Within ML-r2SCAN, largely disordered Ca3Al/amorphous SiO2 (remark: a learned potential made the glass; this method failed a lab check) is found to have an effective work function of 2.91 eV.

Within ML-r2SCAN, Ag3Ru/amorphous SiO2 (remark: a learned potential made the glass; this method failed a lab check) is found to have an effective work function of 4.02 eV.

IrHf on amorphous HfO2 was studied in ML-r2SCAN (remark: a learned potential made the glass; this method failed a lab check), where its effective work function equals 3.73 eV.

crystalline Pb3V/amorphous HfSiO4 was studied in ML-r2SCAN (remark: a learned potential made the glass; this method failed a lab check), where its effective work function equals 4.24 eV.